A fitted model's guesses for materials that may not exist (not simulated directly)

According to ML-DFT-r2SCAN, Rb4GaAg2BSb4 in Ibam has a high-frequency dielectric constant ε∞ (r2SCAN) of 8.
According to ML-HSE06, on the structure from r²SCAN+U, Rb2V2WTeO12 in C2 has an electronic contribution to the dielectric constant of 3.7.
According to ML-DFT-r2SCAN, AlSnAu2Se4 in P21/c has an electronic contribution to the dielectric constant of 8.
According to ML-DFT-r2SCAN, LaNdZn2As2O2 in Fddd has an electronic contribution to the dielectric constant of 9.
According to ML-DFT-r2SCAN, Be4As2S in P42/nmc has a high-frequency dielectric constant ε∞ (r2SCAN) of 9.
According to ML-r²SCAN+U and HSE06, fredrikssonite (Mg2MnO2(BO3)) has an electronic contribution to the dielectric constant of 3.5.
According to ML-DFT-r2SCAN, La9Sc7O24 in P-1 has an electronic contribution to the dielectric constant of 4.5.
At the ML-r²SCAN+U and HSE06 level, CsCo(SO4)2 in C2/m shows an electronic contribution to the dielectric constant of 3.0.
According to ML-DFT-r2SCAN, MgZnBeS3 in R-3m has a high-frequency dielectric constant ε∞ (r2SCAN) of 5.1.
At the ML-DFT-HSE06 level, P2Se5 in Fdd2 shows an electronic contribution to the dielectric constant of 5.3.
According to ML-DFT-r2SCAN, Mg10Sn2Ge5Pb3S20 in Ama2 has a high-frequency dielectric constant ε∞ (r2SCAN) of 7.2.
At the ML-DFT-r2SCAN level, Ta2Be7Ge7O26 in P321 shows a high-frequency dielectric constant ε∞ (r2SCAN) of 3.4.